ML-r2SCAN+rVV10 gives non-crystalline Se₀.₅₇S₀.₄₃ (remark: a learned potential made the glass) a density (d) of 3.30 g cm⁻³. ML-hybrid DFT (HSE06) predicts that AcMoN₃ (No. 11) has an estimated bandgap energy of 2.15 eV. ML-DFT (r2SCAN) gives K₉Np₂Zn₆Ga₃O₂₈ (No. 1) a K0 of 45.8 GPa. ML-hybrid DFT (HSE06) predicts that Y₃Ga₅O₁₂ (No. 1) has an estimated bandgap energy of 5.00 eV. ML-DFT (r2SCAN) gives Cu₄H₈IrPt₇ (No. 139) a plasma frequency of 5.09 eV. ML-hybrid DFT (HSE06) gives Ge₈H₂₁C₁₃N₇O₆ (No. 2) an estimated bandgap energy of 4.26 eV. ML-r2SCAN+U and HSE06 gives Ba3Co3(TeO6)(PO4)2 (P321) a static k value of 10.3. ML-r2SCAN+U predicts that CoIr₂O₄ (No. 63) has a K0 of 222 GPa. ML-DFT (r2SCAN) predicts that the (10-11) surface of Zr7Mo5C12 (P-62m) has a surface formation energy of 2.63 J/m2. ML-hybrid DFT (HSE06) predicts that BaGe₂O₃ (No. 63) has an optical dielectric constant of 4.56. ML-DFT (PBEsol) predicts that V₈TlC₄ (No. 194) has a room-temperature resistivity of 54 μΩ·cm. ML-r2SCAN+rVV10 predicts that Rb2SrBr4 (I4/mmm) has an estimated bandgap energy of 4.65 eV. ML-r2SCAN, quasi-harmonic to first order predicts that HfSnBa (No. 12) has an average linear CTE at 300 K (r2SCAN) of 12.0 10⁻⁶/K. ML-r2SCAN+rVV10 predicts that non-crystalline Zr₀.₅₆Hf₀.₂₉Ta₀.₁₅O₂.₀₇₅ (remark: a learned potential made the glass) has a formation energy relative to the pure elements of -3.58 eV atom⁻¹. ML-r2SCAN+rVV10 predicts that non-crystalline In₀.₄Ge₀.₀₇Te₀.₅₃ (remark: a learned potential made the glass) has a density (d) of 5.77 g cm⁻³. ML-r2SCAN+rVV10 predicts that an InGaO₃(0001)/cubic CdS(110) stack (remark: this method failed a lab check) has a W_sep of 0.74 J/m2.